Approximate values from a learned model for known or invented materials (not calculations).

With an ML model of the study of a defect (r2SCAN, against HSE06's band edges), we obtain for Fe incorporated on the Sn sublattice in titanium tin oxide (Ti2SnO6) in P-31m (remark: further charges may be stable) a defect formation energy (DFE) with EF at the center of the band gap, under defect-favoring growth conditions of 0.96 eV.
Calculations on Er incorporated on the Cu sublattice in CuBSe2 in I-42d (in the growth that favours it most) with ML-r2SCAN with HSE06 band edges (remark: further charges may be stable) yield a defect formation energy with EF halfway between the VBM and CBM of 4.95 eV.
Calculations on H at an interstitial site in WZnSiN4 in P2_1 with an ML model of the study of a defect (r2SCAN, against HSE06's band edges, with one trapped carrier's self-interaction removed) (remark: further charges may be stable) yield a defect formation energy (DFE) with EF at the center of the band gap, under defect-favoring growth conditions of 0.70 eV.
With ML-r2SCAN with HSE06 band edges, we obtain for F on O's site in SrNb2O6 in P21/c (in the growth that favours it most) (remark: further charges may be stable) a defect formation energy with EF halfway between the VBM and CBM of -1.23 eV.